Surrogate-model predictions

Within ML-estimated r²SCAN+rVV10, NdHg (100) (Pm3̄m) on iron (110) (Im3̄m) is found to have a work per unit area to separate the interface into two free surfaces of 3.31 J/m^2.